Output of a DFT surrogate for materials that may not exist.

Mg$_6$InGa$_2$P$_3$N$_{12}$ (No. 14) / ML-hybrid DFT (HSE06) / estimated band gap: 3.6 eV
BaZnSbF$_7$ (No. 14) / ML-hybrid DFT (HSE06) / estimated band gap: 5.9 eV
In$_6$SnTe$_{10}$S (No. 44) / ML-hybrid DFT (HSE06) / estimated band gap: 1.0 eV
Na2TaPN4 (No. 82) / ML-hybrid DFT (HSE06) / estimated band gap: 4.3 eV
C$_{24}$H$_{22}$CuN$_4$O$_4$ (No. 2) / ML-hybrid DFT (HSE06) / estimated band gap: 3.5 eV
K2PdAs2S5 (Cmcm) / ML-GW (G₀W₀@r²SCAN) / estimated band gap: 2.5 eV
PdGe$_2$Si$_{21}$O$_{48}$ (No. 38) / ML-hybrid DFT (HSE06) / estimated band gap: 3.0 eV
Ba$_2$CuMgV$_2$F$_{14}$ (No. 15) / ML-hybrid DFT (HSE06) / estimated band gap: 3.1 eV
lanthanum mercury oxide (LaHg$_2$O$_6$) (No. 164) / ML-hybrid DFT (HSE06) / estimated band gap: 0.0 eV
In$_3$Au$_3$Bi$_4$Si$_6$As$_{12}$ (No. 160) / ML-hybrid DFT (HSE06) / estimated band gap: 0.2 eV
Cu$_2$PbPAs$_4$ (No. 82) / ML-hybrid DFT (HSE06) / estimated band gap: 0.0 eV
RbGePdF$_6$ (No. 15) / ML-hybrid DFT (HSE06) / estimated band gap: 2.9 eV
LaScTiCdSb$_6$O$_{21}$ (No. 119) / ML-hybrid DFT (HSE06) / estimated band gap: 3.6 eV
LiCa$_2$BiTi$_4$O$_{12}$ (No. 105) / ML-hybrid DFT (HSE06) / estimated band gap: 3.5 eV
CsBePO3F2 (P213) / ML-hybrid DFT (HSE06) / estimated band gap: 8.1 eV
CaAlGeCO$_6$ (No. 166) / ML-hybrid DFT (HSE06) / estimated band gap: 4.2 eV
Mo$_2$Sb$_{30}$Ge$_{15}$Al$_{15}$Bi$_2$ (No. 1) / ML-hybrid DFT (HSE06) / estimated band gap: 0.4 eV
CuP2As4 (Fd-3m) / ML-hybrid DFT (HSE06) / estimated band gap: 0.0 eV
Rb$_3$Na$_3$Ac$_2$Sb$_4$O$_{12}$ (No. 164) / ML-hybrid DFT (HSE06) / estimated band gap: 4.0 eV
Cu$_2$PbGeO$_4$ (No. 31) / ML-hybrid DFT (HSE06) / estimated band gap: 2.4 eV
nickel tin sulfide (NiSnS$_2$) (No. 8) / ML-hybrid DFT (HSE06) / estimated band gap: 0.6 eV
potassium lithium hafnium selenide (K$_2$Li$_2$HfSe$_4$) (No. 12) / ML-hybrid DFT (HSE06) / estimated band gap: 1.7 eV
Mg$_6$Al$_{15}$CdGa$_{12}$PoAs$_{31}$ (No. 12) / ML-HSEsol / estimated band gap: 1.3 eV
Ga$_2$GeSbAs (No. 44) / ML-hybrid DFT (HSE06) / estimated band gap: 0.7 eV